{"formula": "single-layer arsenene in contact with Tl (10-10)", "xc": "ML-r²SCAN+rVV10 with HSE06 band edges", "remark": "this method failed a lab check", "electron injection barrier [eV]": 0.52}